HfNiAs in Cm / ML-r²SCAN / tensile modulus 197 GPa
ScTiAgGe in I$\bar{4}$m2 / ML-r²SCAN+rVV10 / tensile modulus 101 GPa
K$_2$Eu(SeO$_3$)$_2$ in R$\bar{3}$m / ML-r²SCAN shifted to the HSE06 gap / n$_{⊥c}$ (λ = 589 nm) 1.85
LiY$_4$AgO$_8$ in Cmmm / ML-r²SCAN shifted to the HSE06 gap / refractive index at 589 nm 2.22